Surrogate-model predictions

## P63mc MoN(11-20) on Fd-3m MgAl2O4(111)
ML-r2SCAN+rVV10 results
remark: this method failed a lab check: work of separation
work of separation W_sep: 2.78 J/m^2

## rhombohedral Bi(0001)/monoclinic Ga4GeO8(20-1)
ML-r2SCAN+rVV10 results
remark: this method failed a lab check: work of separation
work of separation W_sep: 0.43 J/m^2